Machine-learning estimates, not calculations

Pm-3m LaZn(100) on P-3m1 PtSe2(0001) by ML-estimated r²SCAN+rVV10 => work of separation 1.9 J/m²
P21 Te2O5(001) on Pnma BaI2(101) by ML-estimated r²SCAN+rVV10 => work of separation 0.6 J/m²
Ti(10-10)/ZrC(100) junction by ML-estimated r²SCAN+rVV10 => work of separation 3.2 J/m²
R-3m PtCoO2(11-20) on Fm-3m Pt(110) by ML-estimated r²SCAN+rVV10 => work of separation 2.7 J/m²